Estimates, from a fitted model

For each compound: ML-estimated enthalpy of formation ΔH_f [eV/atom]; ML-estimated Debye temperature [kelvin]; ML-estimated thermal conductivity k [W/mK]
Gd2Sn | -0.76 215 3.50
Ca0.05Sr0.95 | -0.01 146 33.2
H2TeO3 | -1.02 274 1.70
Pt2Hg5 | -0.12 153 30.3
Bi3Sr5 | -0.98 170 1.09
Eu2GeSe5 | -1.36 199 1.13
Ta2Zr | -0.05 182 16.3
P21/c SbF2 | -2.05 221 1.86
Ba(LiH)2·H2Li | -0.48 462 17.2
C2/m In14Y13 | -0.60 208 19.0
Co3Ga7 | -0.26 402 16.4
Cu17Ca12O29 | -1.81 396 5.4
I4/mmm ZnNaBN2 | -0.64 381 5.3
Al2EuCl8 | -2.11 187 0.78
Si3Os | -0.18 463 21.4
SrAl2H8 | -0.24 452 3.96
Cr2S11Se4 | -0.25 196 2.30
SO | -0.85 205 4.33
SnF5 | -2.29 289 3.95
Hg3Yb2I9Cl3 | -1.04 100 0.481
WCe2O6 | -3.24 359 3.01
BaYTe5 | -1.19 177 1.75
NaH7O4 | -1.18 408 1.71
GdNaCl4 | -2.46 213 1.33
Hf0.92Zr0.08C | -1.09 570 32.0
Zr3Ge | -0.62 283 9.5
Gd0.6Sm0.4CoO2.982 | -2.60 478 3.74
AgSm3Se2S3 | -1.93 247 1.09
In3Zr2 | -0.46 286 16.5
NaPrBr4 | -2.12 157 0.61
VSr | 0.20 182 10.7
FeTa3O6F6 | -3.06 382 2.68